{"formula": "InAs0.25P0.75/Zn0.375Cd0.1875Mg0.4375Se on InP(001)", "xc": "ML-HSE06+SOC", "remark": "this method failed a lab check", "valence-band edge of InAs₀.₂₅P₀.₇₅ above that of Zn₀.₃₇₅Cd₀.₁₈₇₅Mg₀.₄₃₇₅Se [eV]": 0.92}
{"formula": "Ba₂CaCo₃Ge₃", "sg": "P1̄", "xc": "ML-PBEsol+SOC", "intrinsic resistivity at 300 K [micro-ohm cm]": 117}
{"formula": "In₂ThBr₆", "sg": "P2₁/c", "xc": "ML-r2SCAN+rVV10", "mh* [m_e]": 2.30}
{"formula": "monolayer GaSe contacted by Ru (112̄0)", "xc": "ML-r2SCAN+rVV10 with HSE06 band edges", "remark": "this method failed a lab check", "φBn [eV]": 1.04}